Neural-network predictions for materials that may not exist:

ML-r2SCAN predicts that V3In3O (Fd-3m, #227) has a Poisson's ratio ν of 0.269.